Machine-learning estimates, not calculations

{"formula": "cubic FeRh(110)/cubic SrSe(100) interface", "xc": "surrogate r2SCAN+rVV10", "remark": "this method failed a lab check: work of separation", "work of separation [J/m²]": 1.4}
{"formula": "orthorhombic As2O5(100)/loellingite FeAs2(101) interface", "xc": "surrogate r2SCAN+rVV10", "work of separation [J/m²]": 1.8}
{"formula": "C2/m NbAs2(20-1) on Pmmn TaNi3(100)", "xc": "surrogate r2SCAN+rVV10", "work of separation [J/m²]": 3.5}
{"formula": "rhombohedral Sb2Te2Se(0001)/Ruddlesden-Popper Ba2ZrS4(001) interface", "xc": "surrogate r2SCAN+rVV10", "work of separation [J/m²]": 0.3}
{"formula": "orthorhombic NiSi(001)/delafossite PtCoO2(01-12) interface", "xc": "surrogate r2SCAN+rVV10", "work of separation [J/m²]": 2.5}
{"formula": "AlB2-type YSi2(10-10)/orthorhombic PtSi(011) interface", "xc": "surrogate r2SCAN+rVV10", "work of separation [J/m²]": 1.8}
{"formula": "β-Ta2N(0001)/tetragonal CoPt(001) interface", "xc": "surrogate r2SCAN+rVV10", "work of separation [J/m²]": 6.5}
{"formula": "tetragonal TaO2(110)/half-Heusler NdPdBi(100) interface", "xc": "surrogate r2SCAN+rVV10", "remark": "this method failed a lab check: work of separation", "work of separation [J/m²]": 1.6}
{"formula": "marcasite-type CuSe2(101)/AlB2-type ThNi2(10-10) interface", "xc": "surrogate r2SCAN+rVV10", "work of separation [J/m²]": 3.4}
{"formula": "hexagonal MoN(11-20)/cubic ZrIr3(111) interface", "xc": "surrogate r2SCAN+rVV10", "work of separation [J/m²]": 4.5}
{"formula": "tetragonal LaOCl(001)/α-NdB3O6(10-1) interface", "xc": "surrogate r2SCAN+rVV10", "work of separation [J/m²]": 0.4}
{"formula": "perovskite CaSnO3(001)/cubic ZnAl2O4(110) interface", "xc": "surrogate r2SCAN+rVV10", "work of separation [J/m²]": 3}